Q: What does an ML model of the study of adsorption in HSE06+D4 (starting from r²SCAN+rVV10's structures) give for the (010) surface of Pm3Si5 in Fdd2?
A: The HSE06-D4 Ead of H is -0.46 eV.